Properties predicted by machine learning for real and hypothetical materials (not first-principles results):

We ran ML-DD-RSH-CAM on O vacancy in SnP4O11 (Cmce) (remark: further charges may be stable) and found that its trap level Et − Ev (+/0) is 2.8 eV.
When Sr2NiAu (Amm2) is calculated with ML-PBEsol with spin–orbit coupling, the electron-phonon resistivity at 300 K is 23 micro-ohm cm.
When the K0.5Ag0.5NbO3–SrHfO3 heterointerface, pseudomorphic on BaSn0.75Ge0.25O3(001) is calculated with an ML model of a dielectric-dependent hybrid with spin–orbit coupling (remark: this method failed a lab check), the conduction band discontinuity ΔEc (positive if higher in SrHfO3) is 3.0 eV.
We ran ML-r²SCAN on W2Si3O12 (#15) (300 K) and found that its kL (no isotope scattering) is 4 W/(m K).
When non-crystalline Sb–Te–Se (21 at.% Sb, 16 at.% Te and 63 at.% Se) is calculated with ML-r2SCAN+D3 (remark: a learned potential made the glass), the estimated Eg excluding tail states is 1.0 eV.
We ran ML-r²SCAN on amorphous SiO2/HfO2 with a mixed-oxide dipole layer (50% Mg, 50% Pr) (remark: a learned potential made the glass; this method failed a lab check; the HfO2 is largely crystalline) and found that its threshold-voltage change (ΔVTH) is -0.49 V.
We ran ML-DD-r2SCANH with spin-orbit coupling on Cs11Ac13Rh2S23 (I-42d) and found that its estimated electronic band gap is 1.7 eV.
We ran ML-r2SCAN+rVV10 with HSE06 band edges on Co(0001) on Y2Si2O7(110) (thortveitite structure) and found that its Schottky barrier Φn is 2.5 eV.
We ran ML-r2SCAN with hybrid band edges on Hf0.7Si0.3O2/InP (remark: a learned potential made the glass; this method failed a lab check) and found that its conduction band offset (Hf0.7Si0.3O2 minus InP) is 3.1 eV.
We ran ML-r²SCAN on intermetallic TiMn (#51) (remark: without LO-TO splitting) and found that its highest-frequency Γ mode without LO–TO splitting is 268 cm^-1.
We ran ML-r²SCAN on a (112)-oriented surface of strontium cobalt phosphide (SrCo2P2) (#139) and found that its surface energy is 1.0 J/m².
When Gd3ZnAlS7 (P-1) is calculated with ML-r2SCAN and r2SCAN+rVV10, the static εr is 16.